Neural-network predictions for real and hypothetical materials (not simulated directly).

Within ML-HSE06, S0.85Sb0.08As0.06Si0.01 glass (remark: a learned potential made the glass) is found to have an estimated gap without tail states of 2.65 eV.

Within ML-r2SCAN, the (10-12) surface of Hf2TaGa3 in P-3m1 is found to have a work function φ of 4.33 eV.

The Al_Ni defect in Mg2NiO3 in Pm was studied in ML-r2SCAN with HSE06 band edges (remark: further charges may be stable), where its (1+/0) donor level above the valence band equals 4.10 eV.

Within ML-r2SCAN+rVV10, CsSnSbTe3 in P21/m is found to have an effective hole mass of 0.69 m₀.